Estimates for ideal, clean interfaces

{"compound": "AlB2-type yttrium disilicide (10-10)/Zr3Ge(100) interface", "method": "estimated r2SCAN+rVV10", "work of separation [J/m2]": 3.5}
{"compound": "cesium lead chloride (110)/Gd3BiO3(100) interface", "method": "estimated r2SCAN+rVV10", "work of separation [J/m2]": 0.6}
{"compound": "TiW(110) [bcc (110)]/LiTl(100) interface", "method": "estimated r2SCAN+rVV10", "work of separation [J/m2]": 2.2}
{"compound": "Ru7B3(0001)/pentatitanium trisilicide (0001) interface", "method": "estimated r2SCAN+rVV10", "work of separation [J/m2]": 5.4}
{"compound": "R-3 CaSnO3(0001) on R-3m Ba3P2O8(0001)", "method": "estimated r2SCAN+rVV10", "work of separation [J/m2]": 1.5}
{"compound": "titanium carbide (100)/terbium arsenide (100) interface", "method": "estimated r2SCAN+rVV10", "work of separation [J/m2]": 1.2}
{"compound": "P63/mmc Cr2AlC(10-10) on Fd-3m Ge(110)", "method": "estimated r2SCAN+rVV10", "remark": "this method failed a lab check: work of separation", "work of separation [J/m2]": 1.8}
{"compound": "Ir2Si(010)/Ti5Al2C3(0001) interface", "method": "estimated r2SCAN+rVV10", "work of separation [J/m2]": 5.7}
{"compound": "Nb3Se4(10-10)/dicobalt silicide (100) interface", "method": "estimated r2SCAN+rVV10", "work of separation [J/m2]": 2.3}
{"compound": "Ti6Ge5(010)/CaZn2P2(10-11) interface", "method": "estimated r2SCAN+rVV10", "remark": "this method failed a lab check: work of separation", "work of separation [J/m2]": 1.2}
{"compound": "ruthenium(0001)/Ta-terminated ε-Fe2N-type ditantalum nitride (0001)", "method": "estimated r2SCAN+rVV10", "remark": "this method has passed no lab check, and failed one on pairs that react", "work of separation [J/m2]": 6}
{"compound": "P63/mmc SrAgP(10-10) on P63mc InN(10-10)", "method": "estimated r2SCAN+rVV10", "work of separation [J/m2]": 0.9}
{"compound": "scandium trialuminide (100)/nickel(110) interface", "method": "estimated r2SCAN+rVV10", "work of separation [J/m2]": 4.5}
{"compound": "copper(100)/PdCoO2(0001) interface", "method": "estimated r2SCAN+rVV10", "work of separation [J/m2]": 4.5}
{"compound": "Pt5Se4(001)/cadmium tin phosphide (110) interface", "method": "estimated r2SCAN+rVV10", "remark": "this method failed a lab check: work of separation", "work of separation [J/m2]": 0.9}
{"compound": "Ba2OTe(001)/RbTmO2(0001) interface", "method": "estimated r2SCAN+rVV10", "work of separation [J/m2]": 0.3}
{"compound": "cubic gallium nitride (110)/copper niobium sulfide (110) interface", "method": "estimated r2SCAN+rVV10", "work of separation [J/m2]": 1}
{"compound": "niobium triselenide (001)/Ta3B2(100) interface", "method": "estimated r2SCAN+rVV10", "work of separation [J/m2]": 2.9}
{"compound": "tantalum phosphide (001)/rubidium bromide (100) interface", "method": "estimated r2SCAN+rVV10", "remark": "this method failed a lab check: work of separation", "work of separation [J/m2]": 0.7}
{"compound": "Pm-3m TiRe(110) on P63/mmc Ta4AlC3(0001)", "method": "estimated r2SCAN+rVV10", "work of separation [J/m2]": 5.6}
{"compound": "iridium(111)/copper diselenide (010) interface", "method": "estimated r2SCAN+rVV10", "work of separation [J/m2]": 2.2}
{"compound": "Hf5Ge3(0001)/tantalum(111) interface", "method": "estimated r2SCAN+rVV10", "work of separation [J/m2]": 4.8}
{"compound": "vanadium nitride (100)/beryllium telluride (110) interface", "method": "estimated r2SCAN+rVV10", "remark": "this method failed a lab check: work of separation", "work of separation [J/m2]": 0.4}
{"compound": "chromium triiodide (0001)/germanium(111) interface", "method": "estimated r2SCAN+rVV10", "work of separation [J/m2]": 0.4}
{"compound": "P63/mmc Nb4AlC3(0001) on Fm-3m LaMg3(100)", "method": "estimated r2SCAN+rVV10", "work of separation [J/m2]": 2.4}
{"compound": "Hf5Si3(10-11)/germanium selenide (100) interface", "method": "estimated r2SCAN+rVV10", "remark": "this method failed a lab check: work of separation", "work of separation [J/m2]": 2.4}
{"compound": "palladium(111)/CrB-type niobium monoboride (010)", "method": "estimated r2SCAN+rVV10", "remark": "this method has passed no lab check, and failed one on pairs that react", "work of separation [J/m2]": 4.9}
{"compound": "I4/m Nb5Se4(110) on I4/mmm ZrH2(112)", "method": "estimated r2SCAN+rVV10", "work of separation [J/m2]": 1.5}
{"compound": "tantalum diantimonide (001)/Pd7Se4(010) interface", "method": "estimated r2SCAN+rVV10", "work of separation [J/m2]": 3}
{"compound": "CaMg2As2(10-11)/strontium nitride iodide (10-14) interface", "method": "estimated r2SCAN+rVV10", "work of separation [J/m2]": 0.8}
{"compound": "P63/mmc Pr(0001) on I4/mmm Mn2Au(103)", "method": "estimated r2SCAN+rVV10", "work of separation [J/m2]": 2.3}
{"compound": "sodium(100)/lead fluorobromide (001) interface", "method": "estimated r2SCAN+rVV10", "remark": "this method failed a lab check: work of separation", "work of separation [J/m2]": 0.3}